{"formula": "Nb3IBr7", "sg": "P3m1", "xc": "ML-r²SCAN with spin–orbit coupling", "spin-splitting coefficient α_CB [eV Å]": 0.0716}
{"formula": "HgRb13KCl14", "sg": "P21/m", "xc": "ML-r²SCAN with spin–orbit coupling", "spin-splitting coefficient α_CB [eV Å]": 0.0000}
{"formula": "CaSnTeO6", "sg": "P-31c", "xc": "ML-r²SCAN with spin–orbit coupling", "spin-splitting coefficient α_CB [eV Å]": 0.0000}
{"formula": "C14H14TiI2N2O", "sg": "P-1", "xc": "ML-r²SCAN with spin–orbit coupling", "spin-splitting coefficient α_CB [eV Å]": 0.0000}
{"formula": "AcYRb2Se4", "sg": "P2/m", "xc": "ML-r²SCAN with spin–orbit coupling", "spin-splitting coefficient α_CB [eV Å]": 0.0000}
{"formula": "KFr3F4", "sg": "Cmmm", "xc": "ML-r²SCAN with spin–orbit coupling", "spin-splitting coefficient α_CB [eV Å]": 0.0000}
{"formula": "SnBa3O4", "sg": "Pmm2", "xc": "ML-r²SCAN with spin–orbit coupling", "spin-splitting coefficient α_CB [eV Å]": 0.2137}
{"formula": "PuK2TlO5", "sg": "Immm", "xc": "ML-r²SCAN with spin–orbit coupling", "spin-splitting coefficient α_CB [eV Å]": 0.0000}
{"formula": "Ba7B4O13", "sg": "C2/c", "xc": "ML-r²SCAN with spin–orbit coupling", "spin-splitting coefficient α_CB [eV Å]": 0.0000}
{"formula": "C8H9FOSe", "sg": "P-1", "xc": "ML-r²SCAN with spin–orbit coupling", "spin-splitting coefficient α_CB [eV Å]": 0.0000}
{"formula": "TaOF3", "sg": "Cmcm", "xc": "ML-r²SCAN with spin–orbit coupling", "spin-splitting coefficient α_CB [eV Å]": 0.0000}
{"formula": "KCoCuCl3", "sg": "C2/c", "xc": "ML-r²SCAN with spin–orbit coupling", "spin-splitting coefficient α_CB [eV Å]": 0.0000}
{"formula": "NaCsSe", "sg": "P4/nmm", "xc": "ML-r²SCAN with spin–orbit coupling", "spin-splitting coefficient α_CB [eV Å]": 0.0000}
{"formula": "Ba2SiP4", "sg": "I-42d", "xc": "ML-r²SCAN with spin–orbit coupling", "spin-splitting coefficient α_CB [eV Å]": 0.0584}
{"formula": "CeHfN2Te", "sg": "P21/m", "xc": "ML-r²SCAN with spin–orbit coupling", "spin-splitting coefficient α_CB [eV Å]": 0.0000}
{"formula": "BaV2O6", "sg": "P-31m", "xc": "ML-r²SCAN with spin–orbit coupling", "spin-splitting coefficient α_CB [eV Å]": 0.0000}
{"formula": "Tl3HgBr5", "sg": "I4/mcm", "xc": "ML-r²SCAN with spin–orbit coupling", "spin-splitting coefficient α_CB [eV Å]": 0.0000}
{"formula": "Rb2SeBr2Cl4", "sg": "I4/mmm", "xc": "ML-r²SCAN with spin–orbit coupling", "spin-splitting coefficient α_CB [eV Å]": 0.0000}
{"formula": "P18H15FSn2O2", "sg": "P-1", "xc": "ML-r²SCAN with spin–orbit coupling", "spin-splitting coefficient α_CB [eV Å]": 0.0000}
{"formula": "CdAsInI6", "sg": "P-31c", "xc": "ML-r²SCAN with spin–orbit coupling", "spin-splitting coefficient α_CB [eV Å]": 0.0000}
{"formula": "Ca5BeGe2W2N10", "sg": "P-1", "xc": "ML-r²SCAN with spin–orbit coupling", "spin-splitting coefficient α_CB [eV Å]": 0.0000}
{"formula": "Ti10H22O4SeSn2", "sg": "P-1", "xc": "ML-r²SCAN with spin–orbit coupling", "spin-splitting coefficient α_CB [eV Å]": 0.0000}
{"formula": "IrCoHf2Ge2", "sg": "Pm", "xc": "ML-r²SCAN with spin–orbit coupling", "spin-splitting coefficient α_CB [eV Å]": 0.0845}
{"formula": "KSnSO4F", "sg": "P-1", "xc": "ML-r²SCAN with spin–orbit coupling", "spin-splitting coefficient α_CB [eV Å]": 0.0000}
{"formula": "K2ZrV2O8", "sg": "P-3", "xc": "ML-r²SCAN with spin–orbit coupling", "spin-splitting coefficient α_CB [eV Å]": 0.0000}
{"formula": "Zn2GeO3", "sg": "P21/c", "xc": "ML-r²SCAN with spin–orbit coupling", "spin-splitting coefficient α_CB [eV Å]": 0.0000}
{"formula": "CH6N6O5", "sg": "P-1", "xc": "ML-r²SCAN with spin–orbit coupling", "spin-splitting coefficient α_CB [eV Å]": 0.0000}
{"formula": "Tl3Th3Ra4Ba2O15", "sg": "P1", "xc": "ML-r²SCAN with spin–orbit coupling", "spin-splitting coefficient α_CB [eV Å]": 0.1399}
{"formula": "CeLiKS3", "sg": "P21/m", "xc": "ML-r²SCAN with spin–orbit coupling", "spin-splitting coefficient α_CB [eV Å]": 0.0000}
{"formula": "Zn10ScHf7N17", "sg": "P-1", "xc": "ML-r²SCAN with spin–orbit coupling", "spin-splitting coefficient α_CB [eV Å]": 0.0000}
{"formula": "CaAsB12", "sg": "Fm-3m", "xc": "ML-r²SCAN with spin–orbit coupling", "spin-splitting coefficient α_CB [eV Å]": 0.0000}
{"formula": "Sn2(SO4)3", "sg": "R-3", "xc": "ML-r²SCAN with spin–orbit coupling", "spin-splitting coefficient α_CB [eV Å]": 0.0000}